Machine-learning estimates, not calculations

Task: estimate the surrogate HSE06 result for the Co_C-Ge_C complex in diamond (C) (remark: shallow levels aren't counted).
Answer: E_C − ε(+1/0) 3.45 eV

Q: What does estimated HSE06 give for the nearest-neighbour configuration of a single Cu atom replacing W and a single Mo atom replacing W in 2H-WSe2 (P63/mmc) (remark: shallow levels aren't counted)?
A: The distance of the -2/-3 level below the conduction band is 0.09 eV.

Task: estimate the ML-estimated HSE06 result for the 1NN complex of an extra K atom between lattice sites with one Ti atom in place of a host Hf atom in monoclinic HfO2 (P21/c) (remark: shallow levels aren't counted).
Answer: CBM-referenced depth of ε(0/-1) 0.76 eV